Machine-learning estimates, not calculations

The Li_Hf-Se_O complex in monoclinic HfO2 was studied in estimated HSE06, where its binding energy (positive if they attract) (Li_Hf(-1) + Se_O(+4) → Li_Hf–Se_O(+3)) equals 5.61 eV. The F_C-Sn_C complex in 4H-SiC (P63mc) was studied in ML-estimated HSE06, where its binding energy, neutral complex from neutral partners equals 1.68 eV. Ag on Al's site next to Mg on Al's site in wurtzite AlN was studied in ML-estimated HSE06, where its charge-neutral pair binding energy equals 0.43 eV. The 1NN complex of Zn on the Si sublattice with Ag occupying one Si site in silicon was studied in ML-HSE06, where its binding energy in the neutral charge state equals 1.8 eV. Within surrogate HSE06, substitutional Cl on the N site in the first coordination shell of one Be atom in an interstitial position in wurtzite GaN is found to have an energy gain upon Cl_N(+2) + Be_i(+2) → Cl_N–Be_i(+4) of -1.74 eV. Within ML-HSE06, one Cl atom in place of a host O atom in the first coordination shell of Y at a site normally held by Ga in monoclinic Ga2O3 is found to have an association energy for Cl_O(+1) + Y_Ga(0) → Cl_O–Y_Ga(+1) of -0.15 eV. The Cd_Si-Zr_Si pair in α-quartz SiO2 (P3221) was studied in ML-estimated HSE06, where its binding energy (Fermi level at mid-gap) equals -0.03 eV. Within ML-predicted HSE06, Cd on Hf's site next to Ta on Zr's site in HfZrO4 (Pc) (an ordered alloy) is found to have a binding energy, neutral complex from neutral partners of 4.1 eV.